Machine-learning estimates, not calculations

Within ML-HSE06, Ga on the Sn site paired with an extra, interstitial Cu atom in rutile SnO2 (remark: shallow levels aren't counted) is found to have a E_C − ε(+1/0) of 0.69 eV.

Within surrogate HSE06, a B atom occupying a Ga site next to a F_i interstitial in zinc-blende GaAs is found to have a pair binding energy at total charge +1 of 0.27 eV.

Within surrogate HSE06, the nearest-neighbour pair of a single Pt atom replacing Si and substitutional O on the Si site in Si-I (remark: shallow levels aren't counted) is found to have a transition level above valence band (+1/0) of 0.43 eV.

The nearest-neighbour pair of C occupying one Si site and the Fe interstitial in 4H-SiC was studied in ML-estimated HSE06 (remark: shallow levels aren't counted), where its ε(+2/+1) − E_V equals 0.94 eV.